Estimated by a model fitted to DFT

| Crystal | Case | Functional | Result |
|---|---|---|---|
| cubic yttrium sesquioxide | complex of a Si atom occupying an Y lattice site and an interstitial Co atom (Si(Y)–Co(i)) | ML-predicted HSE06 | E_bind for neutral pair from neutral constituents (energy cost of separating the pair) 1.56 eV |
| monoclinic zirconium(IV) oxide | complex of a S atom occupying an O lattice site and a Si atom occupying a Zr lattice site (S(O)–Si(Zr)) | ML-HSE06 | E_bind for S(O)^0 + Si(Zr)^0 -> (S(O)–Si(Zr))^0 (energy cost of separating the pair) 1.62 eV |